Estimates, from a fitted model

compound | ML-estimated atomic volume [Å³]
H₂C₄ClBrS₂ = 16.68
CrSnO3 = 12.05
Cr₃H₄O = 7.75
Ba₃CdN₂F₂ = 21.1
Tl₂CdI₄ = 38.8
SiIrPd = 14.08
BH₂C₆S₄Br₄N₂ = 18.77
AlH₂C₆O₄I₂Cl₄ = 20.7